Estimates from a network trained on simulations:

When BaY5Bi4 (Pmmn) is calculated with ML-r2SCAN+rVV10, the shear modulus is 27.3 GPa.

When Pa2Al8CoNi(2-1-13) (R3) is calculated with ML-r2SCAN meta-GGA, the surface energy is 1.61 J/m².

We ran ML-HSE06 hybrid DFT on non-crystalline SiYOx (Si:Y = 52:48) (remark: a learned potential made the glass) and found that its predicted gap with tail states is 5.71 eV.

When one sulfur and one thallium atom with their lattice sites swapped in TlCu3S2 (Pbcn) (charge: 0) is calculated with ML-r2SCAN meta-GGA, the energy to exchange two nearby atoms is 2.73 eV.

When Ag3(RbO4)2 (P1) is calculated with ML-r2SCAN meta-GGA, the electron effective mass is 4.6 electron masses.

We ran ML-r2SCAN+rVV10 on Pb2ZrTiO6(100) [perovskite (110)] grown on AlInAs2(100) [zincblende (110)] (remark: this method failed a lab check) and found that its work of separation is 1.72 J/m².

We ran ML-r2SCAN meta-GGA on the interface between Hf3Y and Al2O3 (remark: a learned potential made the glass) and found that its unrelaxed work of separation is 3.69 J/m².

When CsLiTiS3 (Cmcm) is calculated with ML-HSE06 hybrid DFT, the predicted band gap is 2.01 eV.

We ran ML-r2SCAN meta-GGA on ReSi3P3 (R3m) and found that its predicted band gap is 0.37 eV.

When SrTa6MnSe2O21 (Pm) is calculated with ML-r2SCAN meta-GGA, the electronic permittivity is 4.51.

When YMn2Te4Pd3S4 (P41) is calculated with ML-r2SCAN+rVV10, the shear modulus is 19.0 GPa.

When a vacant aluminum site in In4AlSb5 (R3m) is calculated with ML-r2SCAN+rVV10 with HSE06 band edges (remark: further charges may be stable), the transition level above valence band (+1/0) is 0.15 eV.

We ran ML-r2SCAN meta-GGA on amorphous Cu55Hf45 oxynitride with 28% N (remark: a learned potential made the glass) and found that its static dielectric constant is 19.3.

We ran ML-r2SCAN+rVV10 on MgF2(110) grown on KAuO2(011) (remark: this method failed a lab check) and found that its work of separation is 0.66 J/m².

We ran ML-PBEsol + SOC on Sc3Sb (Fm-3m) and found that its phonon-limited resistivity at 300 K is 79 μΩ cm.

We ran ML-DD-RSH-CAM on a nitrogen-for-oxygen substitution in CuMgVO4 (Cmcm) (remark: further charges may be stable) and found that its transition level above valence band (0/-1) is 2.16 eV.